Learned estimates of DFT results (not calculations):

Q: What does ML-r²SCAN give for hexagonal Mg1 Ni3 P1 Sb2 (P6₃/mmc)?
A: The estimated electronic band gap is 0.0 eV.